Machine-learning estimates:

| crystal | space group | theory | remark | predicted electronic band gap [eV] |
|---|---|---|---|---|
| SrSeIn | P21/c, monoclinic | ML-HSE06 | - | 0.19 |
| C28H32O4S2 | P-1, triclinic | ML-HSE06 | - | 4.24 |
| Ca2CoPtN | P4/mmm, tetragonal | ML-HSE06 | - | 0.00 |
| Ho2Ti16In6AgSe32S3 | R3m, rhombohedral | ML-HSE06 with spin-orbit coupling | 4f levels left out | 0.71 |
| MgCd7Zn8Se8S8 | P1 | ML-G0W0 with spin-orbit coupling | - | 2.45 |
| Ag2B2TeSe3 | C2, monoclinic | ML-HSE06 | - | 2.20 |
| Cu3Ni4O12 | Im-3, cubic | ML-HSE06 | - | 0.00 |
| CaZn2Ga2P4 | R-3m, rhombohedral | ML-GW (G₀W₀@r2SCAN) | - | 1.01 |
| Ba5Sb9As6S18 | I41/acd, tetragonal | ML-HSE06 | - | 1.30 |
| K3Al2P3 | P21/m, monoclinic | ML-HSE06 | - | 2.45 |
| SrMnS3 | C2/c | ML-HSE06 | - | 0.86 |
| Hg6SiSe8 | P-42m | ML-HSE06 | - | 0.71 |
| Ga3P4 | P3, trigonal | ML-HSE06 | - | 0.45 |
| Sr2DySbO6 | P21/c, monoclinic | ML-G0W0 with spin-orbit coupling | 4f levels left out | 6.49 |
| InGaF6 | P-31c | ML-HSE06 | - | 6.80 |
| KRbCa2BiSbF12 | P3 | ML-HSE06 | - | 5.79 |
| As2C2S | Pbcn, orthorhombic | ML-HSE06 | - | 1.66 |
| Gd6Lu2Mg4ZrO18 | R3, rhombohedral | ML-HSE06 | - | 5.87 |
| P8H5Y2NCl8 | P-1, triclinic | ML-HSE06 | - | 3.50 |
| Ba5(AlO3)3Cl | C2221, orthorhombic | ML-HSE06 | - | 5.50 |
| KMoBr6 | C2/c, monoclinic | ML-HSE06 | - | 0.73 |
| In4Sr2SbAs | P2/m | ML-HSE06 | - | 0.00 |
| Rb2BaBi2O7 | I4/mmm, tetragonal | ML-HSE06 | - | 1.28 |
| Sc4O7 | P-1 | ML-HSE06+D3 | - | 5.24 |
| GaOF | Pnma | ML-GW (G₀W₀@r2SCAN) | - | 6.17 |
| Cd4BeTe5 | R3m, rhombohedral | ML-HSE06+D3 | - | 1.77 |
| Ba6Ca3Zn3Cr8Sn4F54 | P-1, triclinic | ML-HSE06 | - | 3.84 |
| NiCoCr4S8 | F-43m, cubic | ML-HSE06 | - | 1.25 |
| YTa3Te6 | Pnma | ML-HSE06 | - | 0.18 |
| Ce3TeS2 | P-3m1, trigonal | ML-HSE06 with spin-orbit coupling | - | 0.00 |
| ZnMnO3 | P-31m | ML-DD-r2SCANH with spin-orbit coupling | - | 3.52 |
| Na2Ga2GeS6 | Fdd2 | ML-HSE06 | - | 3.82 |